Task: estimate the ML-r2SCAN+rVV10 result for amorphous Si<sub>24</sub>Te<sub>9.3</sub>O<sub>66.7</sub> (remark: a learned potential made the glass).
Answer: tensile modulus 56 GPa

Q: What does ML-hybrid DFT (HSE06) give for Rh<sub>6</sub>Cu<sub>4</sub>Co<sub>3</sub>In<sub>12</sub>Sr<sub>6</sub> (space group Amm2)?
A: The estimated energy band gap is 0.00 eV.

Task: estimate the ML-r2SCAN+rVV10 result for PtH<sub>2</sub>Cl<sub>6</sub> (space group P2<sub>1</sub>/c).
Answer: modulus of rigidity (G) 7.0 GPa

Q: What does an ML model of a dielectric-dependent hybrid + spin-orbit coupling give for KTa<sub>0.5</sub>Sb<sub>0.5</sub>O<sub>3</sub>/Sr<sub>0.5</sub>Pb<sub>0.5</sub>HfO<sub>3</sub> on Ba<sub>0.5</sub>Pb<sub>0.5</sub>Hf<sub>0.75</sub>Sn<sub>0.25</sub>O<sub>3</sub>(001) (remark: this method failed a lab check)?
A: The band offset VBM(first layer) − VBM(second layer) is -1.00 eV.

Task: estimate the ML-DFT (r2SCAN) result for BiZr<sub>5</sub>MgC<sub>5</sub> (space group I4<sub>1</sub>/amd).
Answer: estimated energy band gap 0.00 eV

Task: estimate the ML-DFT (r2SCAN) result for the interface between Ga<sub>3</sub>Be and amorphous SiO<sub>2</sub> (remark: a learned potential made the glass).
Answer: W<sub>sep</sub> (unrelaxed) 0.40 J m⁻²

Task: estimate the ML-r2SCAN+rVV10 result for WNb<sub>3</sub>Na<sub>3</sub>Te<sub>8</sub> (space group P6<sub>3</sub>/mmc).
Answer: compression modulus 48.3 GPa

Q: What does ML-DFT (r2SCAN) give for a-SiO<sub>2</sub>/a-HfO<sub>2</sub> (oxide layer: 75% Be + 25% Sr) (remark: a learned potential made the glass; this method failed a lab check; the HfO2 is largely crystalline)?
A: The threshold voltage shift is -0.315 V.

Q: What does ML-hybrid DFT (HSE06) give for Si<sub>Ga</sub> in Ga<sub>4</sub>GeO<sub>8</sub> (space group C2/m) (remark: further charges may be stable)?
A: The (+1/0) donor level above the valence band is 4.30 eV.

Task: estimate the ML-DFT (r2SCAN) result for Hf4Ni3Rh (space group Pmm2).
Answer: enthalpy of formation -0.59 eV/atom

Task: estimate the ML-DFT (r2SCAN) result for La<sub>5</sub>Si<sub>3</sub>N (space group P6<sub>3</sub>/mcm).
Answer: estimated energy band gap 0.00 eV

Q: What does ML-r2SCAN+rVV10 with HSE06 band edges give for Sb on Ge's site in La2GeS4 (space group Fd-3m) (in the growth that favours it most) (remark: further charges may be stable)?
A: The ΔH<sub>f</sub> (E<sub>F</sub> = E<sub>VBM</sub> + E<sub>g</sub>/2) is 0.63 eV.

Task: estimate the ML-hybrid DFT (HSE06) result for KCuMoSe2O2 (space group P1).
Answer: estimated energy band gap 2.06 eV

Task: estimate the ML-DFT (r2SCAN) result for C<sub>6</sub>H<sub>18</sub>Cl<sub>2</sub>N<sub>2</sub>O<sub>2</sub>Zn (space group P2<sub>1</sub>).
Answer: electronic part of the relative permittivity at the r²SCAN level 2.41

Q: What does ML-DFT (r2SCAN) give for VTa<sub>3</sub>C<sub>4</sub> (space group Pm-3m)?
A: The enthalpy of formation is -0.64 eV/atom.

Task: estimate the ML-DFT (PBEsol) result for the (100) surface of Ni20Sc3B6 (space group Fm-3m).
Answer: γ<sub>surf</sub> 2.64 J m⁻²

Task: estimate the ML-DFT (r2SCAN) result for the NbIr/3C-SiC(001) contact.
Answer: γ<sub>int</sub> 1.65 J m⁻²

Task: estimate the ML-DFT (r2SCAN) result for Pd<sub>3</sub>Ag<sub>3</sub>ZrMg<sub>3</sub> (001) (space group P-4m2).
Answer: work function 4.03 eV

Task: estimate the ML-HSE06 + spin-orbit coupling result for GaSb/SiGe (Ge fraction 0.78125) on Ge(110) (remark: this method failed a lab check).
Answer: band offset CBM(second layer) − CBM(first layer) 0.10 eV

Task: estimate the ML-DFT (r2SCAN) result for largely disordered HfPt on amorphous ZrO2 with 7 O/nm² between them (remark: a learned potential made the glass).
Answer: W<sub>sep</sub> (unrelaxed) 4.32 J m⁻²

Task: estimate the ML-hybrid DFT (HSE06) result for amorphous Mg39Si32Al29 oxide (remark: a learned potential made the glass).
Answer: estimated band gap E<sub>g</sub> including band-tail states 5.25 eV

Q: What does ML-DFT (r2SCAN) give for Co3Ga2Sn2 (space group Immm)?
A: The compression modulus is 127 GPa.

Task: estimate the ML-DFT (r2SCAN) result for Ni<sub>2</sub>BaP<sub>4</sub> (105) (space group I4/mmm).
Answer: work function 3.48 eV

Q: What does ML-r2SCAN+rVV10 give for Ag(001) bonded to Al<sub>2</sub>SiO<sub>5</sub>(101) (remark: this method failed a lab check)?
A: The interfacial cleavage energy is 0.60 J m⁻².